{"compound": "HgScIO6", "space_group": "P-31c", "method": "ML-r²SCAN", "r2SCAN gap without the coupling [eV]": 1.54}
{"compound": "Cs3Rb3NpP3O14", "space_group": "P1", "method": "ML-r²SCAN", "r2SCAN gap without the coupling [eV]": 1.39}
{"compound": "Hg2Ga3Te2S3", "space_group": "R3m, no. 160", "method": "ML-r²SCAN", "r2SCAN gap without the coupling [eV]": 0.45}
{"compound": "C14H10N2O4PtTe4", "space_group": "P-1", "method": "ML-r²SCAN", "r2SCAN gap without the coupling [eV]": 0.80}
{"compound": "C13H18N2O7", "space_group": "P1", "method": "ML-r²SCAN", "r2SCAN gap without the coupling [eV]": 3.70}
{"compound": "CeMgPN", "space_group": "R-3m", "method": "ML-r²SCAN", "r2SCAN gap without the coupling [eV]": 0.82}
{"compound": "BaZnV2O7", "space_group": "P21/c", "method": "ML-r²SCAN", "r2SCAN gap without the coupling [eV]": 3.34}
{"compound": "Al2GeSb2", "space_group": "Imm2, no. 44", "method": "ML-r²SCAN", "r2SCAN gap without the coupling [eV]": 0.69}
{"compound": "InCsH4", "space_group": "I4_1/amd, no. 141", "method": "ML-r²SCAN", "r2SCAN gap without the coupling [eV]": 4.67}
{"compound": "CsAgY2Te4", "space_group": "P2/m", "method": "ML-r²SCAN", "r2SCAN gap without the coupling [eV]": 1.03}
{"compound": "Al2MgSiAs4", "space_group": "I-4, no. 82", "method": "ML-r²SCAN", "r2SCAN gap without the coupling [eV]": 1.60}
{"compound": "ordered Rb0.25Na0.75NO3", "space_group": "R32, no. 155", "method": "ML-r²SCAN", "r2SCAN gap without the coupling [eV]": 3.43}
{"compound": "ordered In0.5Ga0.5WO4", "space_group": "P-3m1, no. 164", "method": "ML-r²SCAN", "r2SCAN gap without the coupling [eV]": 4.09}
{"compound": "NaCa2IO6", "space_group": "P21/c", "method": "ML-r²SCAN", "r2SCAN gap without the coupling [eV]": 3.77}
{"compound": "Cu2S", "space_group": "Cmcm, no. 63", "method": "ML-r²SCAN", "r2SCAN gap without the coupling [eV]": 0.80}
{"compound": "TlF4", "space_group": "P1, no. 1", "method": "ML-r²SCAN", "r2SCAN gap without the coupling [eV]": 2.16}